Estimated by a model fitted to DFT

compound; theory; remark; ideal work of separation [J m⁻²]
Ca(001) on a B-terminated VB2(0001) substrate; ML-estimated r²SCAN+rVV10; this method has passed no lab check, and failed one on pairs that react; 2.97
fcc Pd(110) grown on tetragonal Cu2CdSnS4(001); ML-estimated r²SCAN+rVV10; this method failed a lab check: work of separation; 1.66
WC-type MoP(10-11) grown on hexagonal Ti(10-11); ML-estimated r²SCAN+rVV10; -; 4.64
orthorhombic TlI(111) grown on tetragonal Cu2ZnGeSe4(101); ML-estimated r²SCAN+rVV10; -; 0.38
tetragonal HfH2(101) grown on WC-type ZrTe(10-11); ML-estimated r²SCAN+rVV10; -; 1.97
trigonal MgBr2(0001) grown on hexagonal GaN(0001)A; ML-estimated r²SCAN+rVV10; -; 0.15
Fd-3m LaRu2(110) on I4/mmm MoSi2(101); ML-estimated r²SCAN+rVV10; -; 3.83
orthorhombic Zn2SnO4(001) [spinel (100)] grown on zinc-blende ZnTe(110); ML-estimated r²SCAN+rVV10; -; 0.86
P4/mmm FePd(001) on Fd-3m HfMo2(100); ML-estimated r²SCAN+rVV10; -; 5.17
I4/mmm SrGa4(101) on P63/mmc Nb2AlC(0001); ML-estimated r²SCAN+rVV10; -; 3.53
Fm-3m GeTe(100) on I-42d CdSnAs2(110); ML-estimated r²SCAN+rVV10; -; 0.71
β-PbF2(111) grown on rhombohedral Al2O3(0001); ML-estimated r²SCAN+rVV10; -; 1.5
Ga(010) on Na2O(110) (antifluorite structure); ML-estimated r²SCAN+rVV10; this method failed a lab check: a work of adhesion's change between two substrates; 1.21
hexagonal ScB2(10-11) grown on rhombohedral GaF3(10-14); ML-estimated r²SCAN+rVV10; this method failed a lab check: work of separation; 2.32
orthorhombic Sr3Sn2O7(100) grown on rhombohedral NaHoS2(10-14); ML-estimated r²SCAN+rVV10; -; 1.21
tetragonal Zr2Ni(211) grown on orthorhombic CrB(010); ML-estimated r²SCAN+rVV10; -; 5.14
rhombohedral LiPb(11-20) grown on tetragonal W5Si3(110); ML-estimated r²SCAN+rVV10; -; 2.07
I4/mmm Pt2Si(112) on P63/mmc Be(0001); ML-estimated r²SCAN+rVV10; -; 3.23
trigonal Ti3O(10-11) grown on tetragonal ZnGeP2(110); ML-estimated r²SCAN+rVV10; this method failed a lab check: work of separation; 3.21
hexagonal Ti2GaC(0001) grown on TiO2(101) [P4_2/mnm]; ML-estimated r²SCAN+rVV10; this method failed a lab check: work of separation; 3.72
P4/nmm HfSiS(001) on P-3m1 Li2CeP2(0001); ML-estimated r²SCAN+rVV10; this method failed a lab check: work of separation; 0.47
tetragonal Hf3Te2(001) grown on rhombohedral MgTiO3(01-12); ML-estimated r²SCAN+rVV10; this method failed a lab check: work of separation; 0.43
cubic LaS(100) grown on hexagonal MoTe2(0001); ML-estimated r²SCAN+rVV10; this method failed a lab check: work of separation; 0.8
fcc Au(100) grown on tetragonal Cu2CdSnS4(001); ML-estimated r²SCAN+rVV10; this method failed a lab check: work of separation; 0.92